Estimates, from a fitted model

Columns: ML-estimated thermal conductivity [W/m·K]; ML-estimated shear modulus G [GPa]; ML-estimated melting point [K]; ML-estimated highest optical phonon frequency [cm^-1]
Pb10O(PO4)6: 1.47 22.1 1291 1097
ScGaIn2Te6: 0.77 14.6 1030 254
SrMg2Bi2: 3.82 24.6 1251 223
EuSiSnHgS6: 0.79 19.2 1155 521
potassium metatitanate (K2TiO3): 2.32 23.7 1293 791
NdSbPd: 1.62 37.0 1672 170
Fe0.92Cr0.3In1.7S4: 1.69 25.6 1351 392
PdNiAs: 11.0 31.2 1185 254
Zr1.007Se0.04S1.96: 6.8 25.9 1633 335
Zr3IF15: 1.50 15.5 727 712
Zr0.78Ti0.22CoSb: 11.6 80 1855 269
SrFPbSbSe3: 0.59 19.5 1019 265
K0.5Rb0.5F: 2.12 15.1 1044 204
LiCoSb: 13.9 37.7 1120 349
Sr4SmB3O10: 1.43 38.8 1803 1313
NaTbO2 [#62]: 4.14 57 2140 509
EuZn1.58Be0.42Sb2: 2.01 24.7 1203 337
BaFe2: 5.4 17.7 1084 261
Sc3B5O12: 14.0 109 1742 1230
BaScSi2HO7 [#11]: 2.09 44.2 1583 1697
Nb6Fe25O27: 3.07 56 1585 631
LaCu3Cl9: 0.84 10.0 746 336
LiBiSeO: 1.07 27.2 1097 507
Ti2As4H2O15: 2.87 37.0 1003 1646